Within ML-r2SCAN+U and HSE06, Mg(VO)2(MnO4)2 [P21/c] is found to have a high-frequency dielectric constant of 5.15. Al2Au8Sc(100) [C2/m, #12] was studied in ML-r²SCAN, where its surface energy per unit area equals 1.04 J m-2. The gallium–vanadium anti-site defect pair in Ga23V4 [P63/mmc, #194] (charge: 0) was studied in ML-r²SCAN, where its formation energy of a close antisite pair equals 1.78 eV. Nb6O [Pmma, #51] was studied in ML-r²SCAN, where its formation energy from the elements equals -0.60 eV atom⁻¹. Within ML-HSE, SnAg2SrSe2S2 [Cc, #9] is found to have a predicted bandgap energy of 1.05 eV. Within ML-r2SCAN+U+rVV10, Al2MnO5 [Cmcm] is found to have a predicted bandgap energy of 1.94 eV. the interface of Al0.75Ga0.25As0.4375P0.5625 with Al0.5Ga0.5As0.0625P0.9375, coherently strained to (001)-oriented GaAs was studied in ML-HSE06 with spin–orbit coupling (remark: this method failed a lab check), where its valence band offset E_v(Al0.75Ga0.25As0.4375P0.5625) − E_v(Al0.5Ga0.5As0.0625P0.9375) equals -0.03 eV. Within ML-r2SCAN with HSE06 band edges, a lutetium-site vacancy in lutetium orthoniobate [I41/a, #88] (growth conditions giving the lowest defect formation energy) (remark: further charges may be stable) is found to have a formation energy for E_F in the middle of the band gap of 1.74 eV. the ZrAg/AlGaN2(000-1) interface was studied in ML-r2SCAN with HSE06 band edges (remark: this method failed a lab check), where its φ_Bn equals 1.67 eV. Within ML-r²SCAN, Au2CaSiSe4 [P-1, #2] is found to have a r2SCAN electronic dielectric constant of 6.61. YB2C14 [Cmmm, #65] was studied in ML-r2SCAN, quasi-harmonic to first order, where its r2SCAN-calculated average linear thermal expansivity at room temperature equals 4.0 ppm/°C. the Rh3Te2/GaAs(110) interface was studied in ML-r²SCAN, where its areal energy density of the interface equals 0.39 J m-2. Within ML-r²SCAN, Zr12Ni5Pd5Ru8 [Cmmm] is found to have a predicted bandgap energy of 0.00 eV. a 4H-SiC channel with an a-Sn0.8Dy0.2O1.9 dielectric was studied in ML-r2SCAN with hybrid band edges (remark: a learned potential made the glass; this method failed a lab check; 4f levels left out), where its conduction band offset E_c(Sn0.8Dy0.2O1.9) − E_c(4H-SiC) equals -1.70 eV. Al3LaN4(01-12) [P3121, #152] was studied in ML-r²SCAN, where its E_vac − E_VBM equals 4.14 eV. The oxygen self-interstitial in ordered Hf0.875Zr0.125O2 [P1, #1] was studied in ML-HSE (remark: further charges may be stable), where its transition level ε(1+/0) measured from the VBM equals 0.78 eV. Ru2NdO5(001) [Cmcm, #63] was studied in ML-r²SCAN, where its electron work function equals 3.79 eV. ThY6Se8 [Fm-3m, #225] was studied in ML-r2SCAN+rVV10, where its rigidity modulus equals 41.3 GPa. VNa6Br6Cl2 [Fm-3m, #225] was studied in ML-HSE, where its predicted bandgap energy equals 4.23 eV. InMgLaCa [F-43m, #216] was studied in ML-r²SCAN, where its plasma frequency equals 2.61 eV. Within ML-r2SCAN+rVV10, Ru2RhSb [Pmma, #51] is found to have a B_0 of 219 GPa. C12H20Ge2O2 [Fmm2, #42] was studied in ML-HSE, where its predicted bandgap energy equals 4.92 eV. Cu4GaInTmGdSe8 [I-4, #82] was studied in ML-HSE, where its high-frequency dielectric constant equals 7.44. Within ML-HSE, Sn2Hf3Ca10S20 [Pbam, #55] is found to have a high-frequency dielectric constant of 5.52.